Formula & Space group & Method & Hole Frohlich coupling \\
\hline
hexagonal Ca3(BO3)P & P63/mmc & ML-DFT (r2SCAN) & 4 \\
monoclinic LaInGeS4 & P21 & ML-r2SCAN+rVV10 and r2SCAN & 2.4 \\
tetragonal BaIF & P4/nmm & ML-r2SCAN+rVV10 and r2SCAN & 5 \\
orthorhombic Ti(OH)I & Pnma & ML-DFT (r2SCAN) & 1.8 \\